Formula	Theory	Remark	Result
orthorhombic ZrPtGe(100) with a CsCl-type PrHg(110) overlayer	ML-r²SCAN+rVV10	this method failed a lab check	work of separation per unit area 2.87 J/m^2
crystalline Hf3TaC4 on amorphous HfSiO4 with 7 O/nm² between them	ML-r2SCAN	a learned potential made the glass	unrelaxed work of separation 1.54 J/m^2